Properties predicted by machine learning for known or invented materials (not first-principles results)

ML-r²SCAN+rVV10 gives ordered FeS1.5Se1.5 (Fdd2, No. 43) an estimated energy gap of 0.28 eV.

ML-r²SCAN+rVV10 predicts that Sr3Sb2Se2S4 (R-3m, No. 166) has an effective hole mass of 0.89 m_e.

ML-HSE06 + SOC gives the CdMgSe (Cd fraction 0.0625)–indium phosphide heterointerface grown on InP(001) (remark: this method failed a lab check) a conduction-band offset (InP minus Cd0.0625Mg0.9375Se) of -0.70 eV.

ML-DFT-r2SCAN gives Ca3In12Sn (P4/mmm, No. 123) an E_form of -0.29 eV/atom.

ML-DFT-r2SCAN gives NaNdW2O8 (C2/m) a r2SCAN-calculated ε_inf of 3.93.

ML-r²SCAN with HSE06 band edges gives N on O's site in Ba4PtTi2O10 (Cmce) (in the growth that favours it most) (remark: further charges may be stable) a defect formation energy at mid-gap of 3.69 eV.

ML-r²SCAN and r²SCAN+rVV10 gives ammonium tetrafluoroaluminate (P4_2/mbc, No. 135) an electronic dielectric constant of 2.06.

ML-r²SCAN+rVV10 gives Ba4As3 (I-43d, No. 220) a Drude plasma energy ħΩ_p of 1.56 eV.

ML-r²SCAN+rVV10 with HSE06 band edges predicts that orthorhombic scandium digermanide (010)/cubic Ca3SnO(110) (remark: this method failed a lab check) has an n-SBH of 0.70 eV.

ML-HSE06+D3 gives ordered CdTe0.5S0.5 (P-4m2, No. 115) an estimated energy gap of 1.39 eV.

ML-r²SCAN+rVV10 predicts that a-S42Se58 (remark: a learned potential made the glass) has a formation energy E_f of 0.10 eV/atom.

ML-RPBE predicts that the (11-23) surface of Cu3Si3B2 (R-3) has an adsorption energy of OH calculated with the RPBE functional of -0.86 eV.

ML-r²SCAN+rVV10 with HSE06 band edges gives P21/m ZrTe3(001) on Ibam SiSe2(110) (remark: this method failed a lab check) an n-SBH of 1.38 eV.

ML-r²SCAN+rVV10 with HSE06 band edges predicts that the hexagonal aluminum nitride (10-10)/tetragonal strontium peroxide (001) heterojunction, fit 2 has a valence-band offset (AlN minus SrO2) of 0.66 eV.

ML-r²SCAN+rVV10 predicts that amorphous 55.8HfO2-42.6WO3-1.5In2O3 (mol%) (remark: a learned potential made the glass) has a formation energy E_f of -2.94 eV/atom.

ML-r²SCAN+rVV10 gives amorphous Sr53Al47 oxynitride with 49% N (remark: a learned potential made the glass) a mass density (ρ) of 3.95 g/cm^3.

ML-r²SCAN0 gives CsHfNpF12 (I-42d) an electronic dielectric constant of 2.20.

ML-r²SCAN with HSE06 band edges gives Ce on the Sr site in Sr2CuO2Br (R-3m, No. 166) (in the growth that favours it most) (remark: further charges may be stable) a defect formation energy at mid-gap of 2.52 eV.

ML-r²SCAN+U predicts that Cr3BO6 (Pnma, No. 62) has a shear modulus of 127 GPa.

ML-r²SCAN+rVV10 gives the (010) C6H4N2O4 surface (P2_1/c, No. 14) a surface energy γ of 0.18 J/m².

ML-B3LYP gives La17GdO24Cl6 (P2/m, No. 10) an estimated energy gap of 4.98 eV.

ML-DFT-r2SCAN gives an isolated Sc solute atom in fcc gold a solution energy relative to the elemental solute of -2.52 eV.

ML-DFT-HSE06 predicts that Si on the Al site in Al4SnO7 (Pmn2_1, No. 31) (remark: further charges may be stable) has a donor level (+1/0) above Ev of 3.93 eV.

ML-r²SCAN+U predicts that a neutral V vacancy in Al2V4O13 (P21/c) (V-rich) has a defect formation enthalpy ΔHf of 11.26 eV.

ML-r²SCAN+rVV10 gives platinum(111) bonded to zinc tungstate (010) (wolframite type) (remark: this method failed a lab check) an ideal work of separation of 0.86 J/m².

ML-DFT-r2SCAN gives the (0001) surface of Ac4Pd3Te (P63/mmc) a vacuum work function of 4.11 eV.

ML-DFT-r2SCAN gives Ba2Pr4Si3As (P-4m2, No. 115) a bulk modulus of 44.6 GPa.

ML-DD-RSH-CAM gives Li on Mg's site in Mg2VN3 (Cmc21) (remark: further charges may be stable) an acceptor level (0/−1) above Ev of 0.82 eV.

ML-r²SCAN+rVV10 with HSE06 band edges gives the cubic indium phosphide (110)/orthorhombic calcium metaborate (001) heterojunction a valence-band offset (InP minus CaB2O4) of 2.68 eV.

ML-DFT-r2SCAN predicts that the Li–Sm exchange defect in Li3SmAs2 (P-3m1, No. 164) (charge: 0) has an antisite pair formation energy (nearby sites) of 1.98 eV.

ML-DFT-r2SCAN gives Al4Ga7B5 (I4/m, No. 87) an E_form of 0.11 eV/atom.

ML-r²SCAN+U gives the (110) MnGe2O6 surface (P4_2/mnm, No. 136) a surface energy γ of 1.16 J/m².